{"formula": "orthorhombic HfSi(001) on cubic CaO(100)", "xc": "ML-r²SCAN+rVV10", "remark": "this method failed a lab check", "work of separation W_sep [J/m^2]": 1.10}
{"formula": "BaSrGa4O8", "sg": "No. 44", "case": "neutral vacant strontium site (VSr), Sr-rich", "xc": "ML-r2SCAN meta-GGA", "formation enthalpy [eV]": 10.91}
{"formula": "W0.47B0.46Zr0.07Ox glass", "xc": "ML-r2SCAN meta-GGA", "remark": "a learned potential made the glass", "static relative permittivity": 7.8}
{"formula": "CrP2/β-Ga2O3(001) interface", "xc": "ML-r²SCAN with HSE06 band edges", "remark": "this method failed a lab check", "Schottky barrier Φ_n [eV]": 0.73}